Values estimated by a neural network for possibly hypothetical materials

With ML-r2SCAN, we obtain for ZrO₂ with a Pd₃Cu metal gate, interfacial oxygen 4.5 nm⁻² (remark: a learned potential made the glass) a unrelaxed work of separation of 2.23 J/m².

Calculations on VRe on amorphous SiO2 with ML-r2SCAN (remark: a learned potential made the glass) yield a unrelaxed work of separation of 2.09 J/m².

With ML-r2SCAN, we obtain for SiO₂ with a crystalline CuIr metal gate (remark: a learned potential made the glass) a unrelaxed work of separation of 0.53 J/m².

Calculations on HfO₂ with a Lu metal gate, interfacial oxygen 7 nm⁻² with ML-r2SCAN (remark: a learned potential made the glass) yield a unrelaxed work of separation of 4.21 J/m².

Calculations on HfO₂ with a crystalline Pd metal gate with ML-r2SCAN (remark: a learned potential made the glass) yield a unrelaxed work of separation of 1.11 J/m².

With ML-r2SCAN, we obtain for ZrO₂ with a CrLa metal gate (remark: a learned potential made the glass) a unrelaxed work of separation of 3.58 J/m².

Calculations on HfO₂ with a crystalline AlWN₂ metal gate, interfacial oxygen 2 nm⁻² with ML-r2SCAN (remark: a learned potential made the glass) yield a unrelaxed work of separation of 3.73 J/m².

With ML-r2SCAN, we obtain for Hf3Be on amorphous Al2O3 (remark: a learned potential made the glass) a unrelaxed work of separation of 3.79 J/m².

Calculations on HfTa on amorphous SiO2 with ML-r2SCAN (remark: a learned potential made the glass) yield a unrelaxed work of separation of 3.14 J/m².

Calculations on ZrO₂ with a largely disordered Ni₃Hf metal gate, interfacial oxygen 7 nm⁻² with ML-r2SCAN (remark: a learned potential made the glass) yield a unrelaxed work of separation of 3.74 J/m².

With ML-r2SCAN, we obtain for SiO₂ with an Y₃Zn metal gate (remark: a learned potential made the glass) a unrelaxed work of separation of 3.34 J/m².

With ML-r2SCAN, we obtain for ZrO₂ with a crystalline RuW metal gate (remark: a learned potential made the glass) a unrelaxed work of separation of 2.91 J/m².

With ML-r2SCAN, we obtain for HfO₂ with a crystalline Ta₃MoN₄ metal gate (remark: a learned potential made the glass) a unrelaxed work of separation of 1.33 J/m².

With ML-r2SCAN, we obtain for ZrO₂ with a crystalline Sc metal gate (remark: a learned potential made the glass) a unrelaxed work of separation of 5.22 J/m².

Calculations on CdCo on amorphous ZrO2 with ML-r2SCAN (remark: a learned potential made the glass) yield a unrelaxed work of separation of 0.50 J/m².

With ML-r2SCAN, we obtain for Al₂O₃ with a Lu₃Pd metal gate (remark: a learned potential made the glass) a unrelaxed work of separation of 3.86 J/m².

With ML-r2SCAN, we obtain for HfSiO₄ with a crystalline Hf₃Ti metal gate (remark: a learned potential made the glass) a unrelaxed work of separation of 3.31 J/m².

With ML-r2SCAN, we obtain for ZrO₂ with a TcSr metal gate (remark: a learned potential made the glass) a unrelaxed work of separation of 2.75 J/m².

With ML-r2SCAN, we obtain for ZrO₂ with a Sr₃Pd metal gate (remark: a learned potential made the glass) a unrelaxed work of separation of 2.66 J/m².

With ML-r2SCAN, we obtain for HfO₂ with a Hf₃Pb metal gate, interfacial oxygen 4.5 nm⁻² (remark: a learned potential made the glass) a unrelaxed work of separation of 3.45 J/m².

Calculations on ZrO₂ with a Sr₃Mo metal gate with ML-r2SCAN (remark: a learned potential made the glass) yield a unrelaxed work of separation of 3.12 J/m².

Calculations on Al₂O₃ with a crystalline NbYC₂ metal gate with ML-r2SCAN (remark: a learned potential made the glass) yield a unrelaxed work of separation of 2.58 J/m².

Calculations on SiO₂ with a CaTc metal gate with ML-r2SCAN (remark: a learned potential made the glass) yield a unrelaxed work of separation of 2.39 J/m².

Calculations on crystalline Ru3Nb on amorphous SiO2 with ML-r2SCAN (remark: a learned potential made the glass) yield a unrelaxed work of separation of 1.50 J/m².